Estimates for ideal, clean interfaces

{"compound": "TbMg(100) deposited on Ta2O5(110)", "method": "ML-r2SCAN+rVV10", "remark": "this method failed a lab check: work of separation", "W_sep [J/m2]": 2.73}
{"compound": "Ir(100) deposited on Ta2N(0001)", "method": "ML-r2SCAN+rVV10", "W_sep [J/m2]": 7.57}
{"compound": "ZrC(100) deposited on Ca3SnO(100)", "method": "ML-r2SCAN+rVV10", "remark": "this method failed a lab check: work of separation", "W_sep [J/m2]": 1.24}
{"compound": "I4/mmm Pt2Si(112) on Cmcm VB(111)", "method": "ML-r2SCAN+rVV10", "W_sep [J/m2]": 3.53}
{"compound": "SmRh(110) deposited on Ni(110)", "method": "ML-r2SCAN+rVV10", "W_sep [J/m2]": 3.62}
{"compound": "P63/mmc Tb(10-11) on P213 CoSi(111)", "method": "ML-r2SCAN+rVV10", "W_sep [J/m2]": 3.85}
{"compound": "LaMg(100) deposited on Sc2Te3(001)", "method": "ML-r2SCAN+rVV10", "remark": "this method failed a lab check: work of separation", "W_sep [J/m2]": 1.45}
{"compound": "Cmcm Nb2B3(010) on P63/mmc Tc(10-10)", "method": "ML-r2SCAN+rVV10", "W_sep [J/m2]": 4.71}
{"compound": "Ca(111) on HfSiO4(101) (zircon structure)", "method": "ML-r2SCAN+rVV10", "remark": "this method failed a lab check: a work of adhesion's change between two substrates", "W_sep [J/m2]": 1.62}
{"compound": "LaFeO3(100) deposited on Sr3V2O8(01-12)", "method": "ML-r2SCAN+rVV10", "W_sep [J/m2]": 1.46}
{"compound": "TbHg(110) deposited on AgGaSe2(101)", "method": "ML-r2SCAN+rVV10", "remark": "this method failed a lab check: work of separation", "W_sep [J/m2]": 1.75}
{"compound": "Nb(110)/OsB2(110) (ruthenium diboride structure)", "method": "ML-r2SCAN+rVV10", "remark": "this method has passed no lab check, and failed one on pairs that react", "W_sep [J/m2]": 4.96}
{"compound": "CaCd2As2(0001) deposited on hexagonal BN(0001)", "method": "ML-r2SCAN+rVV10", "W_sep [J/m2]": 0.35}
{"compound": "CoAl(110)/Zr-terminated SrZrO3(010) (orthorhombic perovskite structure)", "method": "ML-r2SCAN+rVV10", "remark": "this method failed a lab check: a work of adhesion's change between two substrates", "W_sep [J/m2]": 1.32}
{"compound": "HoHg(100) deposited on HfIr3(100)", "method": "ML-r2SCAN+rVV10", "W_sep [J/m2]": 4.46}
{"compound": "Na(100) deposited on NbB(001)", "method": "ML-r2SCAN+rVV10", "W_sep [J/m2]": 1.26}
{"compound": "Pm-3m NbIr3(100) on C2/m Nb6C5(021)", "method": "ML-r2SCAN+rVV10", "W_sep [J/m2]": 4.04}
{"compound": "Pm-3m SmRh(110) on R-3m As(0001)", "method": "ML-r2SCAN+rVV10", "W_sep [J/m2]": 1.73}
{"compound": "I4/mcm W2B(001) on Im-3m Li(100)", "method": "ML-r2SCAN+rVV10", "W_sep [J/m2]": 2.46}
{"compound": "C2/m Pt3Si(110) on Pnma BaCO3(001)", "method": "ML-r2SCAN+rVV10", "remark": "this method failed a lab check: work of separation", "W_sep [J/m2]": 0.47}
{"compound": "LiGa(110) deposited on CuAlTe2(110)", "method": "ML-r2SCAN+rVV10", "remark": "this method failed a lab check: work of separation", "W_sep [J/m2]": 1.16}
{"compound": "Au(110) deposited on Ta2C(01-11)", "method": "ML-r2SCAN+rVV10", "W_sep [J/m2]": 2.94}
{"compound": "P4/nmm TaMoN(001) on C2 Ni5Ge3(100)", "method": "ML-r2SCAN+rVV10", "W_sep [J/m2]": 2.14}
{"compound": "YbHg(110) deposited on CaAg(010)", "method": "ML-r2SCAN+rVV10", "W_sep [J/m2]": 1.32}
{"compound": "Cd(10-10) deposited on ZnCN2(100)", "method": "ML-r2SCAN+rVV10", "remark": "this method failed a lab check: work of separation", "W_sep [J/m2]": 0.4}
{"compound": "Cmcm Y3Ge4(001) on R-3m NaN3(11-20)", "method": "ML-r2SCAN+rVV10", "remark": "this method failed a lab check: work of separation", "W_sep [J/m2]": 0.75}
{"compound": "F-43m GaAs(100) on I4/mcm BaTe2(101)", "method": "ML-r2SCAN+rVV10", "W_sep [J/m2]": 0.92}
{"compound": "Mg(10-11) deposited on MgB2(0001)", "method": "ML-r2SCAN+rVV10", "W_sep [J/m2]": 3.56}
{"compound": "CuPd(110) on MgB-ended MgB2(10−14) (aluminium diboride structure)", "method": "ML-r2SCAN+rVV10", "remark": "this method has passed no lab check, and failed one on pairs that react", "W_sep [J/m2]": 3.18}
{"compound": "AlTi4N3(0001) deposited on LaNi2(110)", "method": "ML-r2SCAN+rVV10", "W_sep [J/m2]": 3.85}
{"compound": "PdSb2(111) deposited on ScRh3(111)", "method": "ML-r2SCAN+rVV10", "W_sep [J/m2]": 2.94}
{"compound": "AgMg(110) on Mo2N(100) (anti-anatase structure)", "method": "ML-r2SCAN+rVV10", "remark": "this method has passed no lab check, and failed one on pairs that react", "W_sep [J/m2]": 2.19}